Machine-learning estimates, not calculations

According to surrogate r2SCAN+rVV10, AlGaN2(110) [Pmc2_1] [wurtzite (10-10)] on top of RbAlF4(100) [P4/mbm] has a work of separation per unit area of 1.31 J/m2. According to surrogate r2SCAN+rVV10, RbHoO2(10-14) [R-3m] on top of LaAlO3(11-20) [R-3c] has a work of separation per unit area of 1.09 J/m2. According to surrogate r2SCAN+rVV10, Pm-3m SrTiO3(100) on Cmc21 BaZnF4(010) has a work of separation per unit area of 0.81 J/m2. At the surrogate r2SCAN+rVV10 level, LiZn(100) [Fd-3m] on top of ZrN(100) [Fm-3m] shows a work of separation per unit area of 1.68 J/m2. According to surrogate r2SCAN+rVV10, Ce(111)/BN(110) (zinc blende type) (remark: this method failed its lab check) has an interface separation energy of 1.96 J/m2. At the surrogate r2SCAN+rVV10 level, F-43m BP(110) on P4/nmm NaMgAs(001) shows a work of separation per unit area of 0.51 J/m2. According to surrogate r2SCAN+rVV10, SrBi2Ta2O9(100) [Cmc2_1] on top of SnF4(001) [I4/mmm] has a work of separation per unit area of 0.36 J/m2. At the surrogate r2SCAN+rVV10 level, GaP(100) [F-43m] on top of TmN(100) [Fm-3m] shows a work of separation per unit area of 1.31 J/m2. According to surrogate r2SCAN+rVV10, P63/mmc PtSn(10-10) on I-42d CuAlSe2(103) (remark: this method failed a lab check: work of separation) has a work of separation per unit area of 0.89 J/m2. According to surrogate r2SCAN+rVV10, MgAu(111) [Pm-3m] on top of TlBiTe2(0001) [R-3m] (remark: this method failed a lab check: work of separation) has a work of separation per unit area of 0.8 J/m2. According to surrogate r2SCAN+rVV10, Cu3VSe4(110) [P-43m] on top of NaHoS2(10-14) [R-3m] has a work of separation per unit area of 0.66 J/m2. At the surrogate r2SCAN+rVV10 level, CoSi2(111) [Fm-3m] on top of ScPtSb(110) [F-43m] (remark: this method failed a lab check: work of separation) shows a work of separation per unit area of 2.12 J/m2. At the surrogate r2SCAN+rVV10 level, Pd4S(001) [P-42_1c] on top of TmIn3(100) [Pm-3m] shows a work of separation per unit area of 3.46 J/m2. According to surrogate r2SCAN+rVV10, Hf2Si(001) [I4/mcm] on top of Ta5B6(010) [Cmmm] has a work of separation per unit area of 5.33 J/m2. According to surrogate r2SCAN+rVV10, LiPb(10-11) [R-3m] on top of Nb3Si2(100) [P4/mbm] has a work of separation per unit area of 2.28 J/m2. At the surrogate r2SCAN+rVV10 level, Al3Sc(111)/rock salt-type LiCl(110) (remark: this method failed a lab check: a work of adhesion's change between two substrates) shows an interface separation energy of 0.53 J/m2.